Machine-learning estimates, not calculations

* 4H-SiC (space group P63mc, no. 186), Mg–S defect pair (Mg_Si–S_C): ML-estimated HSE06 binding energy of the complex (neutral defects, > 0 is attractive) 6.18 eV
* m-HfO2, B–C defect pair (B_Hf–C_O): ML-HSE06 binding energy of the complex (neutral defects, > 0 is attractive) 4.86 eV